Machine-learning estimates for known or invented materials.

We ran ML-DFT (r2SCAN) on a (01-11)-oriented Ta3Mo2Os surface [P-3m1] and found that its specific surface energy is 3.36 J m-2.
We ran ML-DFT (r2SCAN) on a (0001)-oriented Re3N surface [P-6m2] and found that its work function Φ is 5.74 eV.
We ran ML-DFT (r2SCAN) on Sr3Co on amorphous ZrO2 with 7 O/nm² between them (remark: a learned potential made the glass; this method failed a lab check) and found that its effective workfunction Φ_eff is 3.53 eV.
We ran ML-r2SCAN+U on LaCr3Ti4O12 [Im-3] (remark: without LO-TO splitting) and found that its top zone-centre optical mode is 673 1/cm.
We ran ML-DFT (r2SCAN) on Ga on InP (110) and found that its interfacial energy γ is 0.48 J m-2.
We ran ML-DFT (r2SCAN) on GaPdP [Pnma] and found that its compression modulus is 113 GPa.
When Ra2Ge(BO3)2 [Cc] is calculated with ML-hybrid DFT (HSE06), the optical permittivity ε_opt is 3.12.
We ran ML-DFT (r2SCAN) on the Sc–Si antisite pair in Sc2SiSe [Cmcm] (charge: 0) and found that its defect formation energy E_form of a closely spaced antisite pair is 4.87 eV.
When the (10-12) surface of SmTl2 [P6/mmm] is calculated with ML-r2SCAN+rVV10, the work function Φ is 3.56 eV.
When C2/m CuAl(001) on Fd-3m C(111) is calculated with ML-r2SCAN+rVV10 with HSE06 band edges (remark: this method failed a lab check), the n-type barrier height is 4.30 eV.
When Te incorporated on the Sb sublattice in Ba4Sb6O19 [I23] (defect formation energy minimized over growth conditions) is calculated with ML-r2SCAN with HSE06 band edges (remark: further charges may be stable), the formation energy (EF = Eg/2) is 0.56 eV.
When Ti4Bi3P [C2/m] is calculated with ML-PBEsol with spin–orbit coupling, the ρ(300 K) is 73 μΩ·cm.
We ran ML-r2SCAN+rVV10 on single-layer SnS2/ZrC (100) and found that its unrelaxed work of separation W_sep is 0.92 J m-2.
We ran ML-r2SCAN+rVV10 on single-layer WSi2N4/NbN (100) and found that its unrelaxed work of separation W_sep is 0.57 J m-2.
When Mg3Zr2O7 [Cmcm] is calculated with ML-DFT (r2SCAN), the conduction-band effective mass is 0.94 m₀.
We ran ML-DFT (r2SCAN) on a (10-1)-oriented Mn2Te3 surface [P2_1/m] and found that its r2SCAN-calculated carbon adsorption energy ΔE_C is 4.15 eV.
When a-(SiO2)0.851(La2O3)0.092(Sc2O3)0.057 is calculated with ML-DFT (r2SCAN) (remark: a learned potential made the glass), the formation energy per atom is -3.12 eV per atom.
We ran ML-DFT (r2SCAN) on a (102)-oriented Rb3NaTiO4 surface [P2_1/c] and found that its E_vac − E_VBM is 3.36 eV.
When Ni3PdTi4 [P2_1/m] is calculated with ML-DFT (r2SCAN), the ρ(300 K) is 68 μΩ·cm.
We ran ML-DFT (r2SCAN) on a neutral Pt vacancy in Ca3Ga2CuPt [R-3m] (Pt-rich) and found that its formation energy E_f is 3.05 eV.
We ran ML-DFT (r2SCAN) on largely disordered ScV on amorphous HfO2 (remark: a learned potential made the glass; this method failed a lab check) and found that its effective workfunction Φ_eff is 3.43 eV.
When Cu3Mg4GeV16O48 [C2] is calculated with ML-DFT (r2SCAN), the enthalpy of formation is -2.43 eV per atom.
We ran ML-DFT-PBEsol on Ni6CuZn2 [C2/m] and found that its ρ(300 K) is 6.4 μΩ·cm.
We ran ML-r2SCAN+rVV10 on TiGe3Se6 [R3] (at 300 K) and found that its κ_lat without phonon-isotope scattering is 2.72 W m⁻¹ K⁻¹.